formula & method & electron barrier [eV] \\
\hline
Tl(0001) on LaOCl(001) (matlockite structure) & ML-r²SCAN+rVV10 with HSE06 band edges & 1.19 \\
CaWO4(001) (scheelite structure) with an Au(001) overlayer & ML-r²SCAN+rVV10 with HSE06 band edges & 1.71 \\
Ni(001) on SrO(001) (rock salt structure) & ML-r²SCAN+rVV10 with HSE06 band edges & 2.12 \\
MgTiO3(10−14) (ilmenite structure) with a Rh(111) overlayer & ML-r²SCAN+rVV10 with HSE06 band edges & 1.54 \\
Mg(0001) on Al2O3(100) (β-gallia structure) & ML-r²SCAN+rVV10 with HSE06 band edges & 2.04 \\
Zn(0001) on LaAlO3(10−14) (rhombohedral perovskite structure) & ML-r²SCAN+rVV10 with HSE06 band edges & 1.28 \\
Ir(111) on NaF(001) (rock salt structure) & ML-r²SCAN+rVV10 with HSE06 band edges & 5.04 \\
K-terminated KMgF3(001) (cubic perovskite structure) with a Fe(110) overlayer & ML-r²SCAN+rVV10 with HSE06 band edges & 4.22 \\
ZnF2(110) (rutile structure) with a Pd(001) overlayer & ML-r²SCAN+rVV10 with HSE06 band edges & 1.85 \\
SnO2(110) (rutile structure) with a Ca(111) overlayer & ML-r²SCAN+rVV10 with HSE06 band edges & -0.61 \\
Ba(110) on NaF(001) (rock salt structure) & ML-r²SCAN+rVV10 with HSE06 band edges & 1.44 \\
MgGa2O4(001) (spinel structure) with a Tl(0001) overlayer & ML-r²SCAN+rVV10 with HSE06 band edges & 1.06 \\
Ni(111) on LaAlO3(10−10) (rhombohedral perovskite structure) & ML-r²SCAN+rVV10 with HSE06 band edges & 2.02 \\
Fe(110) on Ta2O5(111) (B-type pentoxide structure) & ML-r²SCAN+rVV10 with HSE06 band edges & 0.91 \\
Sb(0001) on CaSnO3(001) (orthorhombic perovskite structure) & ML-r²SCAN+rVV10 with HSE06 band edges & 0.80 \\
SiC(11−20) (4H structure) with a Ru(0001) overlayer & ML-r²SCAN+rVV10 with HSE06 band edges & 1.61 \\